Surrogate-model predictions

## trigonal SrMg$_2$N$_2$(0001) on top of orthorhombic BaI$_2$(001)
estimated r2SCAN+rVV10 results
work of separation: 0.43 J/m²

## hexagonal TaS$_2$(0001) on top of tetragonal CuBS$_2$(110)
estimated r2SCAN+rVV10 results
remark: this method failed a lab check: work of separation
work of separation: 0.31 J/m²

## Nb(110)/CaWO$_4$(001) (scheelite structure)
estimated r2SCAN+rVV10 results
remark: this method failed a lab check: a work of adhesion's change between two substrates
work of separation: 1.61 J/m²

## Fm-3m YB12(111) on Pm-3m TiIr3(111)
estimated r2SCAN+rVV10 results
work of separation: 5.98 J/m²

## tetragonal TiAlN$_2$(001) [rock salt (100)] on top of cubic TbTe(100)
estimated r2SCAN+rVV10 results
work of separation: 1.14 J/m²

## cubic HfMo$_2$(100) on top of tetragonal SrO$_2$(001)
estimated r2SCAN+rVV10 results
remark: this method failed a lab check: work of separation
work of separation: 4.76 J/m²

## cubic CoSi$_2$(111) on top of cubic BeSe(111)A
estimated r2SCAN+rVV10 results
remark: this method failed a lab check: work of separation
work of separation: 1.15 J/m²

## tetragonal Ti$_5$Si$_4$(001) on top of tetragonal FePd(001)
estimated r2SCAN+rVV10 results
work of separation: 4.55 J/m²

## orthorhombic Cs$_2$P$_3$(001) on top of hexagonal MoTe$_2$(0001)
estimated r2SCAN+rVV10 results
work of separation: 0.24 J/m²

## tetragonal ThCl$_4$(100) on top of hexagonal CdSe(10-10)
estimated r2SCAN+rVV10 results
work of separation: 0.18 J/m²

## cubic YbIn(100) on top of tetragonal HfH$_2$(101)
estimated r2SCAN+rVV10 results
work of separation: 1.89 J/m²

## hexagonal Ti$_2$AlN(0001) on top of cubic Co$_2$FeAl(111)
estimated r2SCAN+rVV10 results
work of separation: 4.91 J/m²